Estimated by a model fitted to DFT

Task: estimate the ML-estimated HSE06 result for a vacancy of O next to interstitial Co in α-BeO (remark: shallow levels aren't counted).
Answer: transition level above valence band (0/-1) 7.02 eV

Task: estimate the surrogate r2SCAN result for interstitially diffusing C carrying total charge +2 in Al2O3 (C2/m) (θ-phase).
Answer: long-range migration barrier 1.28 eV